Machine-learning estimates, not calculations

alpha-Al₂O₃ (R3̄c), defect pair of an O-site vacancy and vanadium at an interstitial site by estimated HSE => binding energy Eb for V(O)[−] + vanadiumᵢ[−] ⇌ (V(O)–vanadiumᵢ)[2−] (positive if bound) 2.94 eV
wurtzite GaN (P6₃mc), C–O complex (C(N)–Oᵢ) by ML-HSE (remark: shallow levels aren't counted) => trap level Et − Ev (+/0) 1.05 eV